Values estimated by a neural network for real and hypothetical materials (not first-principles results).

PtIr2Cu3 (P4bm) by ML-DFT-r2SCAN -> real part of the dielectric constant at a wavelength of 633 nm -16.9
Zr3Pd (R-3m) by ML-DFT-r2SCAN -> real part of the dielectric constant at a wavelength of 633 nm -8.9
Sr5Ga5Bi (P-6m2) by ML-DFT-r2SCAN -> real part of the dielectric constant at a wavelength of 633 nm 2.1
Sc2Pd4As3 (C2/m) by ML-DFT-r2SCAN -> real part of the dielectric constant at a wavelength of 633 nm 3.2
YSc7Co35Sb5 (Pmm2) by ML-DFT-r2SCAN -> real part of the dielectric constant at a wavelength of 633 nm -3.3
Ca2Mg3GaAl4 (P-4m2) by ML-DFT-r2SCAN -> real part of the dielectric constant at a wavelength of 633 nm -2.0
Sn4Er5Sr11 (P4/mmm) by ML-DFT-r2SCAN -> real part of the dielectric constant at a wavelength of 633 nm 0.9
Rh3Ag4GaMn18Ca (C2/m) by ML-DFT-r2SCAN -> real part of the dielectric constant at a wavelength of 633 nm -0.3
Sn6S5 (C2/m) by ML-r2SCAN+rVV10 -> real part of the dielectric constant at a wavelength of 633 nm 8.6
BiInBa2N (P4/mmm) by ML-DFT-r2SCAN -> real part of the dielectric constant at a wavelength of 633 nm 5.5
Al2Sc3Si4 (C2/m) by ML-DFT-r2SCAN -> real part of the dielectric constant at a wavelength of 633 nm 2.2
Ir3PdY3 (C2/m) by ML-DFT-r2SCAN -> real part of the dielectric constant at a wavelength of 633 nm 3.3
MoNb2Ti4 (P-1) by ML-DFT-r2SCAN -> real part of the dielectric constant at a wavelength of 633 nm -4.9
In2ZnTi5 (I4/mmm) by ML-DFT-r2SCAN -> real part of the dielectric constant at a wavelength of 633 nm -0.2
Ag2Nb2ZrCaSb3 (Fmmm) by ML-DFT-r2SCAN -> real part of the dielectric constant at a wavelength of 633 nm 6.8
NbV2 (Fd-3m) by ML-DFT-r2SCAN -> real part of the dielectric constant at a wavelength of 633 nm 2.1
LaBa2 (Pnma) by ML-DFT-r2SCAN -> real part of the dielectric constant at a wavelength of 633 nm -6.8
Zn9Sc2La (I-43m) by ML-DFT-r2SCAN -> real part of the dielectric constant at a wavelength of 633 nm -5.2
SnRhSr2 (Cmcm) by ML-DFT-r2SCAN -> real part of the dielectric constant at a wavelength of 633 nm -0.8
ordered Sn3AsTe1.5S0.5 (C2/m) by ML-r2SCAN+rVV10 -> real part of the dielectric constant at a wavelength of 633 nm -9.9
β-Mg24Y5 by ML-DFT-r2SCAN -> real part of the dielectric constant at a wavelength of 633 nm -15.9
Zn3Cs (R-3m) by ML-DFT-r2SCAN -> real part of the dielectric constant at a wavelength of 633 nm -2.4
Nd3ZrNbSi6Ru4 (P6322) by ML-DFT-r2SCAN -> real part of the dielectric constant at a wavelength of 633 nm 6.0
PdMoTi8Tm4 (R3m) by ML-DFT-r2SCAN -> real part of the dielectric constant at a wavelength of 633 nm -1.6